| Formula | Space group | Method | Bulk modulus [GPa] |
|---|---|---|---|
| Co3 In1 Pt1 Zn1 | P-6m2 | ML-GGA-PBEsol | 166 |
| Br6 S1 Sn4 | C2/m | ML-r2SCAN+rVV10 | 18.1 |
| Cu2 Mg1 Ni3 | R3m | ML-r²SCAN | 150 |
| Au3 Ba1 Ga1 S4 | Pbca | ML-r2SCAN+D4 | 34.0 |
| Ge1 In8 Pb1 Sn1 | C2/m | ML-r²SCAN | 41.9 |
| TcCuAl | P4/nmm | ML-r²SCAN | 189 |
| Na2LiZnGe2Se7 | C2/m | ML-r²SCAN | 21.6 |
| Ba4Cu2Sb5P | Cm | ML-r2SCAN+rVV10 | 43.4 |